F14 Mg9 O2 (P-3, #147); ML-r2SCAN; band gap pressure coefficient 54 meV/GPa
F6 Na2 Nb1 (P4_2/mnm, #136); ML-r2SCAN; band gap pressure coefficient 1 meV/GPa
Sr4Fe3O9 (P321); ML-r2SCAN+U; band gap pressure coefficient -4 meV/GPa
Nd3Ge2Pd4Cl5O10 (C2/m); ML-r2SCAN (remark: 4f levels left out); band gap pressure coefficient 8 meV/GPa
As1 Cl1 O2 Pb1 (Cmcm, #63); ML-r2SCAN; band gap pressure coefficient -1 meV/GPa
Mg1 O6 Pt1 Y2 (P2_1/c, #14); ML-r2SCAN+U; band gap pressure coefficient 17 meV/GPa
Rb1 Sb1 (P2_1/c, #14); ML-r2SCAN+rVV10; band gap pressure coefficient 70 meV/GPa
Bi3TiTaO9 (P21); ML-r2SCAN+U; band gap pressure coefficient -25 meV/GPa